None of the values below was calculated or measured; each is a machine-learned estimate of what the named method would yield. Some random noise has been added.

Surrogate r2SCAN puts the bulk-to-interface segregation energy for an interface between HfMo2 (relaxed from COD 1522747) and SiGe(001) containing an interstitial S atom (remark: an idealized interface) at -3.6 eV.
With exchange and correlation described by surrogate r2SCAN+rVV10, the relaxed interfacial work of separation for an overlayer of CuAu(101) on WO3(001) (monoclinic tungsten trioxide structure) with a sheet density of 3.7e14 B atoms per cm² at the buried interface (remark: this method failed a lab check: a work of adhesion's change between two substrates) is 1.1 J/m2.
Going by surrogate r2SCAN, the work of separation (relaxed separated slabs minus the joined interface, per unit area, with the impurity on its preferred side) for Sb(0001) deposited over Cl at 1 monolayer coverage on CuAl2-type Ta2Si(101) (remark: not checked against measurements) should be 0.09 J/m2.
With surrogate r2SCAN, the segregation energy per atom (most stable interface position minus a position inside the semiconductor) for one S atom in place of a host Si atom at the SiGe(001) face beneath a layer of NiGe (MnP type) (remark: an idealized interface) is -2.6 eV.
Next is the first-neighbour pair formed by substitutional S on the Ge site and an interstitial O atom in SiGe, ordered as zinc blende (the real alloy is random), where surrogate HSE06 puts the binding energy (drop in energy from two distant neutral defects to one neutral pair) at 1.8 eV.
Method: surrogate HSE06; property: attachment energy (one extra neutral interstitial joining a neutral cluster, positive if bound); structure: the S_i defect trapped by a complex of one vacancy and three Sn on adjoining lattice sites in Ge; value: 2.7 eV.
Going by surrogate HSE06, the defect-defect binding energy for a single O atom replacing N and a single Cl interstitial in adjacent positions in the wurtzite AlN lattice (remark: all defects neutral) should be 3.8 eV.
Property: interfacial dopant segregation energy; system: a substitutional N atom at the buried interface of Zr5Ge3-covered Si(001) (remark: an idealized interface); surrogate r2SCAN value: -3.4 eV.
The best-site segregation energy (interface minus semiconductor interior) that surrogate r2SCAN assigns to ScNiSi on Si(001) with the Zn_i defect at the interface (remark: an idealized interface) is -1.98 eV.
